{"formula": "monoclinic CdSiAsP", "sg": "Cc", "xc": "ML-r2SCAN", "r2SCAN high-frequency relative permittivity": 10.4}
{"formula": "orthorhombic LiTlPbO4", "sg": "Imma", "xc": "ML-r2SCAN", "r2SCAN high-frequency relative permittivity": 4.89}
{"formula": "triclinic ordered Ba0.6Sr0.4Mn2As1.2P0.8", "sg": "P-1", "xc": "ML-HSE06", "ε_inf": 10.1}
{"formula": "monoclinic AgGaMo2O8", "sg": "C2/c", "xc": "ML-HSE06", "ε_inf": 4.21}
{"formula": "monoclinic Hf4Ga2Se6S9", "sg": "Pm", "xc": "ML-r2SCAN", "r2SCAN high-frequency relative permittivity": 7.04}
{"formula": "rhombohedral HoSbSe3", "sg": "R3m", "xc": "ML-HSE06", "ε_inf": 10.9}
{"formula": "tetragonal Ca3Tl4Si6W2O23", "sg": "I4/mmm", "xc": "ML-r2SCAN", "ε_inf": 3.44}
{"formula": "orthorhombic BiCuHfS4", "sg": "Imma", "xc": "ML-r2SCAN", "ε_inf": 10.3}
{"formula": "hexagonal Ba3YB9O18", "sg": "P63/m", "xc": "ML-r2SCANh", "ε_inf": 2.72}
{"formula": "monoclinic MgZn4Co6O16", "sg": "Cm", "xc": "ML-HSE06", "ε_inf": 6.54}
{"formula": "Ga5Cu2Sb5Te8Se8", "sg": "Cc", "xc": "ML-r2SCAN", "r2SCAN high-frequency relative permittivity": 13.0}
{"formula": "orthorhombic Sm2PdO4", "sg": "Cmce", "xc": "ML-r2SCAN", "ε_inf": 6.14}
{"formula": "orthorhombic LiPaO3", "sg": "Pnna", "xc": "ML-r2SCAN", "r2SCAN high-frequency relative permittivity": 4.28}
{"formula": "orthorhombic Ag2SiS3", "sg": "Cmc21", "xc": "ML-r2SCAN", "ε_inf": 6.19}
{"formula": "Ba6Pm2Y8S3O18", "sg": "P-1", "xc": "ML-r2SCAN", "ε_inf": 4.22}
{"formula": "triclinic La10MnZn6Pb2WO27", "sg": "P-1", "xc": "ML-HSE06", "ε_inf": 4.64}